Estimates for ideal, clean interfaces

cubic Fe3Al(111) with a cubic Th(110) overlayer by ML-estimated r2SCAN+rVV10 -> work of separation 3.29 J/m²
cubic GaSb(110) with a rhombohedral Ni3Se2(10-11) overlayer by ML-estimated r2SCAN+rVV10 (remark: this method failed a lab check: work of separation) -> work of separation 0.78 J/m²
Pm-3m RuAl(111) on P21 Te2O5(001) by ML-estimated r2SCAN+rVV10 (remark: this method failed a lab check: work of separation) -> work of separation 2.11 J/m²
cubic SrO(100) with a cubic Mo3Si(100) overlayer by ML-estimated r2SCAN+rVV10 (remark: this method failed a lab check: work of separation) -> work of separation 1.34 J/m²
Na(110) on fluorite-type PbF2(111) by ML-estimated r2SCAN+rVV10 (remark: this method failed a lab check: a work of adhesion's change between two substrates) -> work of separation 0.92 J/m²
cubic RbBr(110) with a tetragonal NbIr(101) overlayer by ML-estimated r2SCAN+rVV10 (remark: this method failed a lab check: work of separation) -> work of separation 0.55 J/m²
Pm-3m NdB6(111) on P63/mmc InGaO3(0001) by ML-estimated r2SCAN+rVV10 (remark: this method failed a lab check: work of separation) -> work of separation 1.49 J/m²
orthorhombic BaCu2Se2(100) with a cubic Pt(111) overlayer by ML-estimated r2SCAN+rVV10 (remark: this method failed a lab check: work of separation) -> work of separation 2.27 J/m²
Pm-3m BaMoO3(100) on Pm-3m ThTe(110) by ML-estimated r2SCAN+rVV10 -> work of separation 2.13 J/m²
tetragonal CdZnTe2(112) [zincblende (110)] with a cubic ErSb(100) overlayer by ML-estimated r2SCAN+rVV10 (remark: this method failed a lab check: work of separation) -> work of separation 0.51 J/m²
hexagonal Be(10-11) with a tetragonal Nb4N5(100) overlayer by ML-estimated r2SCAN+rVV10 -> work of separation 2.41 J/m²
hexagonal MoP(10-10) with an orthorhombic NiGe(101) overlayer by ML-estimated r2SCAN+rVV10 -> work of separation 2.46 J/m²
SiO2(101) (P41212) with an orthorhombic Si2N2O(010) overlayer by ML-estimated r2SCAN+rVV10 -> work of separation 2.81 J/m²
cubic VIr3(110) with a cubic InTe(110) overlayer by ML-estimated r2SCAN+rVV10 -> work of separation 2.78 J/m²
orthorhombic ZnAs(001) with a cubic K(100) overlayer by ML-estimated r2SCAN+rVV10 (remark: this method failed a lab check: work of separation) -> work of separation 0.83 J/m²
orthorhombic Y3Ge5(010) with a hexagonal Hf2S(0001) overlayer by ML-estimated r2SCAN+rVV10 -> work of separation 2.85 J/m²